These calculated values have been blurred a little, so none is exact

With approximate HSE06, we obtain for La replacing a Hf atom paired with a Si atom occupying a Hf site in m-HfO2 a thermodynamic 0/-1 level above the valence band of 1.61 eV.